Rough figures, taken from calculations and perturbed at random

monoclinic gallium oxide, Hf(Ga)–Sn(Ga) center | approximate HSE06 (remark: at or just beyond a band edge in HSE06) | (0/+2) CTL below the CBM -0.25 eV